{"formula": "cubic BaMg₃O₄", "sg": "P4̄3m", "case": "Mg-on-Ba antisite defect (Mg(Ba)), in the growth limit that most favours this defect", "xc": "ML-r2SCAN with HSE06 band edges", "remark": "further charges may be stable", "formation energy ΔEf with the Fermi level at the center of the bandgap [eV]": 1.48}
{"formula": "tetragonal HfSiO₄", "sg": "I4₁/a", "case": "H interstitial (Hᵢ)", "xc": "an ML model of the study of a defect (r2SCAN, against HSE06's band edges)", "remark": "further charges may be stable", "defect formation energy E_f (EF at midgap, most favorable chemical potentials) [eV]": 1.84}
{"formula": "triclinic Mo₂RuSe₄", "sg": "P1̄", "case": "O replacing Se (O(Se)), in the growth limit that most favours this defect", "xc": "ML-r2SCAN with HSE06 band edges", "remark": "further charges may be stable", "formation energy ΔEf with the Fermi level at the center of the bandgap [eV]": 0.98}
{"formula": "tetragonal ordered Mg₀.₅Hg₀.₅Te", "sg": "I4̄2d", "case": "Te-on-Hg antisite defect (Te(Hg)), in the growth limit that most favours this defect", "xc": "ML-r2SCAN+rVV10 with HSE06 band edges", "remark": "further charges may be stable", "formation energy ΔEf with the Fermi level at the center of the bandgap [eV]": 1.51}
{"formula": "monoclinic SnPt₂S₆", "sg": "C2/m", "case": "N replacing S (N(S)), in the growth limit that most favours this defect", "xc": "ML-r2SCAN+rVV10 with HSE06 band edges", "remark": "further charges may be stable", "formation energy ΔEf with the Fermi level at the center of the bandgap [eV]": 3.46}
{"formula": "monoclinic Ga₃ScO₆", "sg": "Cm", "case": "H interstitial (Hᵢ)", "xc": "an ML model of the study of a defect (r2SCAN, against HSE06's band edges)", "remark": "further charges may be stable", "defect formation energy E_f (EF at midgap, most favorable chemical potentials) [eV]": -0.05}
{"formula": "monoclinic V₂Ta₂SrO₁₁", "sg": "Cc", "case": "O-on-Sr antisite defect (O(Sr)), in the growth limit that most favours this defect", "xc": "ML-r2SCAN with HSE06 band edges", "remark": "further charges may be stable", "formation energy ΔEf with the Fermi level at the center of the bandgap [eV]": 2.98}
{"formula": "monoclinic ordered Ta₀.₅Nb₀.₅O₂", "sg": "C2/m", "case": "As interstitial (Asᵢ)", "xc": "an ML model of the study of a defect (r2SCAN, against HSE06's band edges)", "remark": "further charges may be stable", "defect formation energy E_f (EF at midgap, most favorable chemical potentials) [eV]": 2.74}
{"formula": "trigonal Bi₄As₂Se₃", "sg": "P3̄m1", "case": "Mo interstitial (Moᵢ)", "xc": "an ML model of the study of a defect (r2SCAN+rVV10, against HSE06's band edges)", "remark": "further charges may be stable", "defect formation energy E_f (EF at midgap, most favorable chemical potentials) [eV]": 0.97}
{"formula": "triclinic Ag₃Tb₂CsTe₅", "sg": "P1̄", "case": "native Tb interstitial (Tbᵢ), in the growth limit that most favours this defect", "xc": "ML-r2SCAN+rVV10 with HSE06 band edges", "remark": "further charges may be stable", "formation energy ΔEf with the Fermi level at the center of the bandgap [eV]": 3.48}
{"formula": "hexagonal V₇BiO₁₉", "sg": "P6̄c2", "case": "vanadium-on-Bi antisite defect, in the growth limit that most favours this defect", "xc": "ML-r2SCAN with HSE06 band edges", "remark": "further charges may be stable", "formation energy ΔEf with the Fermi level at the center of the bandgap [eV]": 0.76}
{"formula": "TaO(AsO4)", "sg": "P4/n", "case": "Ta on As's site, in the growth that favours it most", "xc": "ML-r2SCAN with HSE06 band edges", "remark": "further charges may be stable", "formation energy ΔEf with the Fermi level at the center of the bandgap [eV]": 0.94}
{"formula": "monoclinic Lu₂HgAg₂S₅", "sg": "Cm", "case": "F replacing S (F(S)), in the growth limit that most favours this defect", "xc": "ML-r2SCAN with HSE06 band edges", "remark": "further charges may be stable", "formation energy ΔEf with the Fermi level at the center of the bandgap [eV]": 1.11}
{"formula": "calciotantite (Ta₄CaO₁₁)", "case": "Cu interstitial (Cuᵢ)", "xc": "an ML model of the study of a defect (r2SCAN, against HSE06's band edges)", "remark": "further charges may be stable", "defect formation energy E_f (EF at midgap, most favorable chemical potentials) [eV]": 0.57}
{"formula": "triclinic Y₂SrSi₃O₁₀", "sg": "P1̄", "case": "Ge replacing Y (Ge(Y)), in the growth limit that most favours this defect", "xc": "ML-r2SCAN with HSE06 band edges", "remark": "further charges may be stable", "formation energy ΔEf with the Fermi level at the center of the bandgap [eV]": 1.33}
{"formula": "trigonal NbAl₃Ca₃Si₂O₁₄", "sg": "P321", "case": "Sb replacing Si (Sb(Si)), in the growth limit that most favours this defect", "xc": "ML-r2SCAN with HSE06 band edges", "remark": "further charges may be stable", "formation energy ΔEf with the Fermi level at the center of the bandgap [eV]": 0.81}